Estimated by a model fitted to DFT

formula, space group, system, method, result
sinoite (Si2N2O), -, C(N)-Co(i) complex, ML-estimated HSE06 hybrid DFT, "association energy (neutral defects, positive means attraction) 3.72 eV"
monoclinic HfZrO4, Pc, "Fe(Hf)-Y(Hf) complex, ordered alloy phase", ML-predicted HSE06 hybrid DFT, "association energy (Fermi level at the host's own trapped hole's level, positive means attraction) 0.25 eV"
monoclinic ZrO2, -, P(O)-Te(O) complex, ML-predicted HSE06 hybrid DFT, "association energy (P(O) (q = +1) + Te(O) (q = 0) -> (P(O)–Te(O)) (q = +1), positive means attraction) 1.67 eV"
θ-Al2O3, C2/m, N on O's site next to Se on O's site, ML-estimated HSE06 hybrid DFT, "association energy (N(O) (q = -1) + Se(O) (q = 0) -> (N(O)–Se(O)) (q = -1), positive means attraction) 0.08 eV"
wurtzite ZnO, P63mc, F(O)-Hf(Zn) complex, ML-predicted HSE06 hybrid DFT, "association energy (F(O) (q = +1) + Hf(Zn) (q = +2) -> (F(O)–Hf(Zn)) (q = +3), positive means attraction) -1.19 eV"
wurtzite GaN, P63mc, C on Ga's site next to W on Ga's site, estimated HSE06 hybrid DFT, "association energy (EF at the CBM, positive means attraction) 1.04 eV"
monoclinic HfO2, -, Re(Hf)-Si(Hf) complex, ML-HSE06 hybrid DFT, "association energy (Re(Hf) (q = -1) + Si(Hf) (q = -2) -> (Re(Hf)–Si(Hf)) (q = -3), positive means attraction) -0.13 eV"
hafnon (HfSiO4), -, Cu(Si)-In(Si) complex, estimated HSE06 hybrid DFT, "association energy (Cu(Si) (q = +1) + In(Si) (q = 0) -> (Cu(Si)–In(Si)) (q = +1), positive means attraction) 0.5 eV"
bixbyite In2O3, Ia-3, vacancy of O next to interstitial Na, ML-HSE06 hybrid DFT, "association energy (neutral defects, positive means attraction) -0.03 eV"
β-Ga2O3, -, F(i)-Li(i) complex, ML-predicted HSE06 hybrid DFT, "association energy (F(i) (q = +1) + Li(i) (q = +1) -> (F(i)–Li(i)) (q = +2), positive means attraction) 0 eV"
wurtzite AlN, P63mc, Sc on Al's site next to Sn on Al's site, ML-predicted HSE06 hybrid DFT, "association energy (EF at the CBM, positive means attraction) 0.31 eV"
alpha-quartz SiO2, P3221, interstitial Cr next to interstitial H, ML-predicted HSE06 hybrid DFT, "association energy (neutral defects, positive means attraction) 2.68 eV"
diamond cubic Si, Fd-3m, vacancy of Si next to interstitial Cr, estimated HSE06 hybrid DFT, "association energy (neutral defects, positive means attraction) 2.87 eV"
cubic GaP, -, Cd(Ga)-Ni(Ga) complex, ML-predicted HSE06 hybrid DFT, "association energy (Cd(Ga) (q = -1) + Ni(Ga) (q = 0) + h⁺ -> (Cd(Ga)–Ni(Ga)) (q = 0), positive means attraction) 0.26 eV"
rutile TiO2, P42/mnm, V(O)-Mn(i) complex, ML-predicted HSE06 hybrid DFT, "association energy (V(O) (q = +2) + Mn(i) (q = 0) -> (V(O)–Mn(i)) (q = +2), positive means attraction) 0.48 eV"
β-SiC, -, complex of substitutional Sn on the C site and the vanadium interstitial, estimated HSE06 hybrid DFT, "association energy (neutral defects, positive means attraction) 0.55 eV"